Task: estimate the ML-HSE06+SOC result for Al0.75Ga0.25As0.4375P0.5625/MgS0.625Te0.375 on InP(001) (remark: this method failed a lab check).
Answer: E_v(Al0.75Ga0.25As0.4375P0.5625) - E_v(MgS0.625Te0.375) 0.60 eV

Task: estimate the ML-HSE06+SOC result for GaSb0.4375As0.5625/In0.25Al0.4375Ga0.3125As0.25P0.3125Sb0.4375 grown on CdS(110) (remark: this method failed a lab check).
Answer: E_v(GaAs0.5625Sb0.4375) - E_v(In0.25Al0.4375Ga0.3125As0.25P0.3125Sb0.4375) 0.26 eV

Q: What does ML-HSE06+SOC give for Al0.75In0.25P/AlSb0.4375As0.5625 grown on Hg0.6875Zn0.3125Se(001) (remark: this method failed a lab check)?
A: The E_v(In0.25Al0.75P) - E_v(AlAs0.5625Sb0.4375) is -0.46 eV.

Task: estimate the ML-HSE06+SOC result for gallium arsenide/magnesium selenide grown on GaAs(001) (remark: this method failed a lab check).
Answer: E_v(GaAs) - E_v(MgSe) 1.78 eV

Q: What does ML-HSE06+SOC give for Si0.5625Ge0.4375/Si0.75Ge0.25 on Si0.25Ge0.75(001) (remark: this method failed a lab check)?
A: The E_v(Si0.5625Ge0.4375) - E_v(Si0.75Ge0.25) is 0.10 eV.

Q: What does ML-HSE06+SOC give for In0.375Ga0.625As0.8125Sb0.1875/cadmium sulfide grown on InAs(001) (remark: this method failed a lab check)?
A: The E_v(In0.375Ga0.625As0.8125Sb0.1875) - E_v(CdS) is 1.46 eV.

Q: What does ML-HSE06+SOC give for GaP0.3125As0.6875/In0.75Al0.25As0.25P0.75 grown on GaAs(001) (remark: this method failed a lab check)?
A: The E_v(GaAs0.6875P0.3125) - E_v(In0.75Al0.25As0.25P0.75) is 0.23 eV.

Q: What does ML-HSE06+SOC give for In0.3125Ga0.6875As0.875P0.125/InP on InP(001) (remark: this method failed a lab check)?
A: The E_v(In0.3125Ga0.6875As0.875P0.125) - E_v(InP) is 0.49 eV.

Q: What does ML-HSE06+SOC give for Ga0.875Al0.125As/Al0.375Ga0.625As0.25P0.75 grown on GaAs(001) (remark: this method failed a lab check)?
A: The E_v(Al0.125Ga0.875As) - E_v(Al0.375Ga0.625As0.25P0.75) is 0.36 eV.

Q: What does ML-HSE06+SOC give for Al0.375In0.625As/MgTe0.1875Se0.8125 grown on InP(001) (remark: this method failed a lab check)?
A: The E_v(In0.625Al0.375As) - E_v(MgSe0.8125Te0.1875) is 1.12 eV.

Q: What does ML-HSE06+SOC give for CdS0.375Se0.625/Zn0.625Cd0.375S0.0625Se0.625Te0.3125 on InAs(001) (remark: this method failed a lab check)?
A: The E_v(CdS0.375Se0.625) - E_v(Zn0.625Cd0.375S0.0625Se0.625Te0.3125) is -0.57 eV.

Task: estimate the ML-HSE06+SOC result for Al0.4375In0.5625P/ZnS0.25Se0.625Te0.125 grown on Ge(001) (remark: this method failed a lab check).
Answer: E_v(In0.5625Al0.4375P) - E_v(ZnS0.25Se0.625Te0.125) 0.05 eV

Task: estimate the ML-HSE06+SOC result for In0.4375Ga0.5625As/InAs on GaSb(001) (remark: this method failed a lab check).
Answer: E_v(In0.4375Ga0.5625As) - E_v(InAs) 0.19 eV

Q: What does ML-HSE06+SOC give for Cd0.625Zn0.375Se/Al0.6875In0.3125As grown on GaSb(001) (remark: this method failed a lab check)?
A: The E_v(Zn0.375Cd0.625Se) - E_v(In0.3125Al0.6875As) is -0.63 eV.

Q: What does ML-HSE06+SOC give for Ga0.5In0.5P/Cd0.0625Zn0.9375Se grown on GaAs(001) (remark: this method failed a lab check)?
A: The E_v(In0.5Ga0.5P) - E_v(Zn0.9375Cd0.0625Se) is 0.38 eV.

Q: What does ML-HSE06+SOC give for In0.25Ga0.75As0.6875Sb0.3125/In0.25Al0.75As0.8125Sb0.1875 grown on GaAs(110) (remark: this method failed a lab check)?
A: The E_v(In0.25Ga0.75As0.6875Sb0.3125) - E_v(In0.25Al0.75As0.8125Sb0.1875) is 0.53 eV.